Estimated by a model fitted to DFT

Q: What does ML-HSE06 give for the copper-tellurium pair (Cu$_\text{i}$–Te$_\text{O}$) in monoclinic HfO$_2$ (No. 14) (remark: shallow levels aren't counted)?
A: The transition level above valence band (+1/-1) is 4.71 eV.

Q: What does ML-estimated HSE06 give for tungsten diffusing interstitially in θ-Al$_2$O$_3$ (charge state +6)?
A: The migration barrier is 2.79 eV.